{"compound": "hexagonal HfB2(0001) on top of orthorhombic PdS2(001)", "method": "ML-r²SCAN+rVV10", "shortest distance across [Å]": 2.41}
{"compound": "Sr3Fe2PtC6O18", "space_group": "C2/c, #15", "method": "ML-r²SCAN+U", "Poisson ratio": 0.344}